Properties predicted by machine learning for known or invented materials:

ML-r²SCAN predicts that CaLaCu (Cmcm) has a C13 of 19 GPa.

ML-r²SCAN predicts that Gd2MnZnCrGa (#129) has an Im(ε) at 633 nm of 18.5.

ML-r²SCAN predicts that Cu3ReO8 (#10) has a magnitude of the spin polarisation P at the Fermi energy of 3.4 %.

ML-r²SCAN+rVV10 gives CaZr4Sb5 (#71) a bare Drude plasma energy of 3.40 eV.

ML-r²SCAN gives YTa3S6 (#12) a C33 of 147 GPa.

ML-r²SCAN predicts that La4Al20NiRh3 (#164) has a bulk modulus of 93 GPa.

ML-r²SCAN predicts that LaZn3BiRh3 (#123) has a ρ of 9.6 g/cc.

ML-r²SCAN predicts that LaScGe2O7 (#5) (at 300 kelvin) has a κ_lat (c axis) of 3.9 W m-1 K-1.

ML-r²SCAN predicts that SrSn7Pt5 (Imm2) has a ρ of 11.1 g/cc.

ML-r²SCAN gives SrPt12B6 (#166) a reflectance at 633 nm of 53.8 %.

ML-r²SCAN predicts that La2Ir4Cu2As (#139) has a reflectance at 633 nm of 54.5 %.

ML-r²SCAN predicts that Mo3MnN4 (#44) has a maximum plasma energy ħω_p of 3.29 eV.

ML-r²SCAN gives Mn2Nb2AlCo2Mo3 (#12) a reflectance at 633 nm of 60.2 %.

ML-r²SCAN shifted to the HSE06 gap gives SrY3SiNO6 (#14) a long-wavelength index of refraction of 1.95.

ML-r²SCAN predicts that Y2MnNi3 (#166) has a Poisson ratio (ν) of 0.309.

ML-r²SCAN gives CsGa6CuB8O24 (P4/mmm) a transverse elastic wave velocity vt of 4.10 km s⁻¹.